Machine-learning estimates, not calculations

Formula & Case & Theory & Migration barrier [eV] \\
\hline
θ-Al2O3 & Mn(i) diffusion, q=+3 & ML-estimated HSE06 & 0.96 \\